compound & symmetry & method & sunlight absorbed by an opaque piece [%] \\
\hline
hexagonal Ag$_2$AlSc$_3$Y$_3$ & No. 189 & ML-DFT (r2SCAN) & 43.7 \\